Q: What does ML-r2SCAN+D4 give for the (310) face of PtAgSe4 (P2/m, no. 10)?
A: The work function is 5.36 eV.

Task: estimate the ML-r²SCAN result for ScRh3/AlSb(110).
Answer: interface energy -0.31 J/m²

Task: estimate the ML-r²SCAN result for the (11-21) surface of Ti3VSn2N2 (P3m1).
Answer: surface energy 1.41 J/m²

Q: What does ML-r²SCAN give for a V(Ga)[0] center in Ca2Au4Ga3Sb (I-42d, no. 122) (Ga-rich)?
A: The formation energy is 0.87 eV.

Task: estimate the ML-r2SCAN with HSE06 band edges result for NbGa3 on Si(111), with segregated N (remark: this method failed a lab check).
Answer: electron barrier 0.53 eV

Task: estimate the ML-r2SCAN+rVV10 result for BaCaAs (I4/mmm).
Answer: bulk modulus 34.7 GPa

Task: estimate the ML-r2SCAN+rVV10 with HSE06 band edges result for a BeTe(110)/Na2PtS2(011) [Immm] stack.
Answer: valence offset (film less substrate) -0.44 eV

Q: What does ML-r²SCAN give for Mn3Pd12Tl (P4/mmm)?
A: The plasma frequency is 4.34 eV.

Q: What does ML-r2SCAN with HSE06 band edges give for a vanadium dopant on a copper site in CuGaO2 (copper gallium oxide) (R-3m, no. 166) (in the growth that favours it most) (remark: further charges may be stable)?
A: The formation energy with Fermi level in mid gap is 3.96 eV.

Task: estimate the ML-r²SCAN result for the (221) face of Ti2AlV10Ga5Pd6 (Cmmm, no. 65).
Answer: work function 4.36 eV

Task: estimate the ML-r2SCAN+rVV10 with HSE06 band edges result for a Pt(100) contact to Cu2ZnGeS4(110) (remark: this method failed a lab check).
Answer: electron barrier 0.78 eV

Task: estimate the ML model of a dielectric-dependent hybrid with spin–orbit coupling result for the junction between LaInO3 and PbTi0.75Ge0.25O3, (001) orientation, at the in-plane lattice constant of SrTiO3 (remark: this method failed a lab check).
Answer: electron barrier from the first layer into the second -1.71 eV

Q: What does ML-r²SCAN give for HfV3B8 (P6/mmm, no. 191)?
A: The shear modulus is 238 GPa.

Task: estimate the ML-r2SCAN with HSE06 band edges result for WB on 6H-SiC(000-1) (remark: this method failed a lab check).
Answer: electron barrier 0.99 eV

Task: estimate the ML-r2SCAN, quasi-harmonic to first order result for CsY3Ge5 (Cmcm, no. 63).
Answer: mean linear thermal expansion at 300 K by r2SCAN 16.0 10⁻⁶/K

Task: estimate the ML-r2SCAN with HSE06 band edges result for an Al(In) center in InAl3P4 (P-43m, no. 215) (in the growth that favours it most) (remark: further charges may be stable).
Answer: formation energy with Fermi level in mid gap -0.06 eV

Task: estimate the ML-r2SCAN with HSE06 band edges result for a C(O) center in Mg2Bi2O5 (P-1, no. 2) (remark: further charges may be stable).
Answer: transition level above valence band (+1/0) 2.23 eV

Q: What does ML-r2SCAN+rVV10 with HSE06 band edges give for P63/mmc V2GaC(10-10) on P31c Si3N4(10-10) (remark: this method failed a lab check)?
A: The electron barrier is 3.88 eV.

Q: What does ML-r2SCAN with HSE06 band edges give for HfSn on InP(001) (remark: this method failed a lab check)?
A: The electron barrier is 0.28 eV.

Q: What does ML-r²SCAN give for AuPdGe (Cmcm, no. 63)?
A: The bulk modulus is 127 GPa.

Task: estimate the ML-r²SCAN result for Ca2ScAlSe5 (Cmc2_1, no. 36).
Answer: hole mass 1.05 m_e

Task: estimate the ML-r²SCAN result for melt-quenched amorphous Sb-P (46 at.% P, balance Sb) (remark: a learned potential made the glass).
Answer: static dielectric constant 32.8

Task: estimate the ML-r²SCAN result for the (11-2) surface of CdZn15Si16As8P24 (P1).
Answer: surface energy 0.92 J/m²

Q: What does ML-r²SCAN give for the (10-1) face of GaMnF6 (P-1, no. 2)?
A: The surface energy is 0.53 J/m².